Rough figures, taken from calculations and perturbed at random

Crystal	Space group	System	Functional	Remark	Result
crystalline InGaZnO4, with Ga and Zn ordered in rows	-	Mg atom occupying a Zn site beside substitutional Al on the Ga sublattice	approximate HSE06	-	charge-conserving binding energy for Al_Ga(0) + Mg_Zn(0) → Al_Ga–Mg_Zn(0) 0.23 eV
sapphire (Al2O3)	-	Cl_O substitution next to silicon replacing an aluminum atom	approximate HSE06	some electrons of Si_Al(-2) may be the host's own	stabilization energy of the pair in Cl_O(+1) + Si_Al(-2) → Cl_O–Si_Al(-1) 2.23 eV
HfZrO4	Pc	N occupying one O site adjacent to the Al_Hf substitutional defect, an ordered alloy	approximate HSE06	-	binding energy when E_F lies at mid-gap 0.03 eV
monoclinic HfO2	-	oxygen atom at an interstitial site beside silicon substituting for hafnium	approximate HSE06	some electrons of Si_Hf–O_i(-4) may be the host's own; Si_Hf–O_i(-4) may not be converged; some electrons of Si_Hf(-2) may be the host's own	binding energy (positive if they attract) (Si_Hf(-2) + O_i(-2) → Si_Hf–O_i(-4)) -0.37 eV
wurtzite GaN	P63mc	Cd on Ga's site next to In on Ga's site	approximate HSE06	-	binding energy of the complex formed via Cd_Ga(-1) + In_Ga(0) → Cd_Ga–In_Ga(-1) 0.32 eV
bixbyite Y2O3	-	Hf at a site normally held by Y and a vacancy left by a missing O atom on neighbouring sites	approximate HSE06	-	binding energy (positive if they attract) (Fermi level at mid-gap) -0.36 eV
Cu2O	Pn-3m	complex of the Cu vacancy and a vacancy on the O sublattice at nearest-neighbour separation	approximate HSE06	-	binding energy (positive if they attract) (v_Cu(-1) + v_O(0) → v_Cu–v_O(-1)) -0.41 eV
silicon	-	substitutional C on the Si sublattice paired with an O atom at an interstitial site	approximate HSE06	-	binding energy when E_F lies at the valence band's top 0.8 eV